Properties predicted by machine learning for materials that may not exist (not first-principles results).

Within ML-r2SCAN, BiInGa2S6 (C2/c) is found to have a static dielectric constant of 23.3.
Rb3VO4 (rubidium orthovanadate) (I-42m) was studied in ML-r2SCAN, where its static dielectric constant equals 6.7.
Cs2Mg2(SeO4)3 (P213) was studied in ML-HSE06, where its static dielectric constant equals 6.8.
SmBO3 (P-1) was studied in ML-PBE0, where its static dielectric constant equals 11.7.
PaTa7C8O32 (P21/c) was studied in ML-r2SCANh, where its static dielectric constant equals 13.8.
Hf2O2SeS (P2/m) was studied in ML-r2SCAN, with HSE06's ε∞, where its static dielectric constant equals 16.4.
CoSb2Se2O4F12 (P-1) was studied in ML-r2SCAN+U+rVV10 and HSE06, where its static dielectric constant equals 4.91.
Within ML-HSE06, Ca3TaO7 (C2221) is found to have a static dielectric constant of 17.3.